{"compound": "a-Si0.53Ca0.3Y0.17O1.096N0.346", "method": "ML-DFT (r2SCAN)", "remark": "a learned potential made the glass", "static dielectric constant": 10.8}
{"compound": "dirhodium phosphide on beryllium telluride (001)", "method": "ML-DFT (r2SCAN)", "interface energy [J/m²]": 1.08}
{"compound": "Ba2W3O10", "space_group": "C2/m", "method": "ML-hybrid DFT (HSE06)", "electronic permittivity": 5.72}
{"compound": "gallium phosphide/AlSb0.75P0.25 heterojunction, strained to GaSb (001)", "method": "ML-HSE06 with spin–orbit coupling", "remark": "this method failed a lab check", "electron barrier from the first layer into the second [eV]": 0.74}
{"compound": "CaBeO2", "space_group": "I-42d", "system": "(110) surface, from the bulk band edges", "method": "ML-hybrid DFT (HSE06)", "ionization energy [eV]": 5.66}
{"compound": "Hf3Sn in contact with amorphous alumina", "method": "ML-DFT (r2SCAN)", "remark": "a learned potential made the glass; this method failed a lab check", "effective work function [eV]": 3.79}
{"compound": "Th7SiB24N5", "space_group": "P63mc", "system": "(10-10) surface", "method": "ML-DFT (r2SCAN)", "surface energy [J/m²]": 1.96}
{"compound": "cubic CaY2O4", "space_group": "Fd-3m", "system": "(210) surface", "method": "ML-DFT (r2SCAN)", "surface energy [J/m²]": 1.39}